Estimated by a model fitted to DFT

formula; system; method; fixed-charge binding energy (q = +2) [eV]
sinoite (Si2N2O); Te on N's site next to a vacancy of O; ML-HSE06; 0.73